Estimated by a model fitted to DFT

Task: estimate the ML-r2SCAN+rVV10 result for bcc V(110)/scheelite-type CaZnF₄(101) (remark: this method failed a lab check: work of separation).
Answer: ideal work of separation (W_sep) 2.1 J/m^2